Approximate values from a learned model for materials that may not exist (not simulated directly):

Formula; Symmetry; Case; Functional; Remark; Result
Zn₂TiGeN₄ (010) surface; Pmn2₁; -; an ML model of the study of adsorption in HSE06+D4 (starting from r2SCAN+rVV10's structures); -; ΔE_ads of O (HSE06-D4) 2.5 eV
α-elemental chromium; -; dilute P impurity; ML-r2SCAN; -; heat of solution ΔH_sol from the pure element -0.1 eV
amorphous W₀.₁₅Ge₀.₅₃Se₀.₃₂; -; -; ML-r2SCAN; a learned potential made the glass; total dielectric constant (electronic + ionic) 20
Ag₃AuS₂ (10-14) surface; R-3m; -; ML-r2SCAN; -; surface energy per unit area 0.3 J/m^2
MgAl₂SiN₄; Pmn2₁; -; ML-r2SCAN+rVV10; -; K0 201 GPa
Rh₃Sb₂S₂; R-3m; -; ML-r2SCAN; -; K0 113 GPa
Y₃Ge₅ deposited on Cd₂SeTe (110); -; -; ML-r2SCAN; -; interface energy E_int -0.5 J/m^2
amorphous Ga32Ge13Se55; -; -; ML-r2SCAN+rVV10; a learned potential made the glass; mass density 4.8 g/cm^3
Gd₂O₂(TiN₂); P-3m1; -; ML-HSE06; -; estimated band gap 2.2 eV
amorphous As₀.₄Te₀.₁₃Se₀.₄₇; -; -; an ML model of a learned potential; -; mass density 4.5 g/cm^3
As₂Te₂S; C2/m; Liᵢ; an ML model of the study of a defect (r2SCAN+rVV10, against HSE06's band edges); further charges may be stable; formation energy of the defect with the Fermi level at mid-gap, under growth conditions that favour it 0.7 eV
NaYGa; C2/m; -; ML-r2SCAN+rVV10; -; estimated band gap 0.0 eV
amorphous Ta41Co32Al27 oxide; -; -; ML-r2SCAN+rVV10; a learned potential made the glass; Young's modulus 106 GPa
Nb₄InB₃; P6₃/mmc; (In_Nb + Nb_In) defect complex, charge: 0; ML-r2SCAN; -; defect formation energy E_form of a closely spaced antisite pair 4.2 eV
LiTaO₃ (11−20) covered by Ru (0001); -; -; ML-r2SCAN+rVV10 with HSE06 band edges; -; n-SBH 1.7 eV
Ge₂CdS₃; Cmc2₁; -; ML-r2SCAN+rVV10; -; low-frequency dielectric constant 13
Th₂CAs (201) surface; P4/nbm; -; an ML model of the study of adsorption in HSE06 (starting from r2SCAN's structures); -; adsorption energy E_ads of H₂O calculated with the HSE06 hybrid functional -0.8 eV
CeO₂ (111) covered by Fe (110); -; -; ML-r2SCAN+rVV10 with HSE06 band edges; -; n-SBH 0.7 eV
AgZnInSe₃ (010) surface; Cc; from the bulk band edges; ML-r2SCAN; -; ionisation energy 5.5 eV
amorphous Lu₀.₂₂C₀.₅₃H₀.₂₅ (ρ = 2.080 g/cm³); -; -; ML-r2SCAN+rVV10; a learned potential made the glass; Young's modulus 138 GPa
Cs₉K₂RbTh₆Se₁₈; P-1; Vac_Cs, in the growth limit that most favours this defect; ML-r2SCAN+rVV10 with HSE06 band edges; further charges may be stable; formation energy for EF in the middle of the band gap 0.1 eV
KErO2; R-3m; Cl on O's site; ML-HSE06; "further charges may be stable; 4f levels left out"; (0/+1) CTL above the VBM 5.5 eV
Bi₂SbSe₅; C2/m; -; ML-r2SCAN and r2SCAN+rVV10; -; electronic dielectric constant 15
BaO-ended BaSnO₃ (001) covered by Zn (0001); -; -; ML-r2SCAN+rVV10 with HSE06 band edges; -; n-SBH -0.3 eV
Cr₃IrAs (111) surface; Pm-3m; -; ML-r2SCAN; -; surface energy per unit area 1.5 J/m^2
SiS (silicon(II) sulfide); I-4; (102) surface; ML-r2SCAN+rVV10; -; surface energy per unit area 0.4 J/m^2
Mg4AuTe2S; P2/m; -; ML-r2SCAN+rVV10; -; plasma frequency ωp 3.3 eV
NiTi(BO₃)₂; R-3; -; ML-r2SCAN, quasi-harmonic to first order; -; r²SCAN orientation-averaged coefficient of linear thermal expansion at room temperature 7 ppm/°C
MoP₂ (111) deposited on CaTiO₃ (010), coincidence cell 4; -; -; ML-r2SCAN+rVV10; this method failed a lab check; work of separation W_sep 1.2 J/m^2
amorphous Ge₀.₅Sb₀.₀₃Te₀.₂₁Se₀.₂₆; -; -; ML-r2SCAN+rVV10; a learned potential made the glass; mass density 5.2 g/cm^3
Zr₃N₄ (trizirconium tetranitride); P31c; -; ML-r2SCAN; -; conduction-band effective mass 0.8 m₀
ordered As₂Te₀.₇₅Se₂.₂₅; P-1; -; ML-HSE06+D3; -; estimated band gap 1.1 eV